# Surrogate-model predictions for known or invented materials

* a-Al-Si-B-O-N (cation ratio Al:Si:B = 52:27:21, N/(N+O) = 0.41): ML-r²SCAN+rVV10 (remark: a learned potential made the glass) average cation CN 4.0
* a-TeBiAlOx (Te:Bi:Al = 85:11:4): ML-r²SCAN+rVV10 (remark: a learned potential made the glass) average cation CN 4.3
* a-HfNbBiOx (Hf:Nb:Bi = 78:21:1): ML-r²SCAN+rVV10 (remark: a learned potential made the glass) average cation CN 6.3
* a-P-B-O-N (cation ratio P:B = 93:7, N/(N+O) = 0.51): ML-r²SCAN+rVV10 (remark: a learned potential made the glass) average cation CN 4.0
* amorphous Nb57Ti31Zr12 oxide: ML-r²SCAN+rVV10 (remark: a learned potential made the glass) average cation CN 5.7
* a-Hf-Si-O-N (cation ratio Hf:Si = 71:29, N/(N+O) = 0.49): ML-r²SCAN+rVV10 (remark: a learned potential made the glass) average cation CN 5.4
* amorphous S62Mg38 oxide: ML-r²SCAN+rVV10 (remark: a learned potential made the glass) average cation CN 4.3
* amorphous Zr85Li15 oxynitride with 85% N: ML-r²SCAN+rVV10 (remark: a learned potential made the glass) average cation CN 5.4